Estimates, from a fitted model

Table. ML-estimated melting point [K].
Lu₆MnAs₂ | 1751
Pd₂Zr | 1815